Estimates for ideal, clean interfaces

At the ML-estimated r2SCAN+rVV10 level, P63/mmc Lu(10-11) on Cmmm Ta5B6(010) shows a work of separation (WoS) of 4.4 J m⁻².